Estimated by a model fitted to DFT

formula  system  functional  defect-pair binding energy for Cd_Ga(-1) + Cl_N(+2) → Cd_Ga–Cl_N(+1) [eV]
hexagonal GaN  complex of Cd substituting for Ga and substitutional Cl on the N sublattice  ML-HSE06  1.36